Estimates, from a fitted model

Columns: ML-estimated volume per atom [Å³]; ML-estimated formation enthalpy [eV/atom]; ML-estimated Debye temperature θ_D [K]
MgAu2Cl8, 26 -0.79 138
ZrAs2O7 [Pbca], 14.7 -2.16 423
LiNb3P4O12, 13.8 -2.58 414
La3Fe3.08Al1.92SnO14, 12.8 -2.79 424
KI(CO)2, 22 -1.02 175
MnAl3Bi5, 28 -0.09 138
La6TeS12, 24 -2.03 278
Hf4FeC3 [P63/mmc], 13.5 -0.90 427
Y2In9Ru5, 19.6 -0.33 278
Cs2Ba2O7F2, 20 -1.98 200
CoNi2O4, 9.7 -1.26 434
MnCu2Sb, 15.3 -0.06 226
CaPWO6F, 12.8 -2.79 390
YbCu10Ge2, 13.2 -0.18 305
Ca12Si17(B4O29)2, 11.1 -3.23 666
rhombohedral Cs0.6Na3Li0.4Mo2H12O14 [R3c], 11.5 -1.48 309